Surrogate-model predictions for known or invented materials (not first-principles results):

| formula | space group | functional | E$_{form}$ [eV/atom] |
|---|---|---|---|
| mercury magnesium telluride (HgMg$_{4}$Te$_{5}$) | I$\bar{4}$m2 | ML-r2SCAN+rVV10 | -0.83 |